Surrogate-model predictions

SiC (F-43m), As migration by the vacancy mechanism, 3C, on C's site, paired with a vacancy of C, charge -1; ML-estimated r²SCAN; migration barrier: 4.33 eV
NiSi2 (Fm-3m), Al migration by the vacancy mechanism, fluorite-type, on Si's site, paired with a vacancy of Si; surrogate r²SCAN; migration barrier: 1.68 eV